Estimated by a model fitted to DFT

Task: estimate the ML-predicted HSE result for an yttrium–silicon defect pair (Y_C–Si_C) in 4H-SiC.
Answer: binding energy Eb for (Si_C-Y_C)^•• formed from Si_C^× + Y_C^•• (energy released on pairing) 0.81 eV

Q: What does ML-HSE give for Al on Hf's site next to In on Hf's site in HfO2 (Pca21)?
A: The binding energy Eb for (Al_Hf-In_Hf)^× formed from Al_Hf^× + In_Hf^× (energy released on pairing) is 1.24 eV.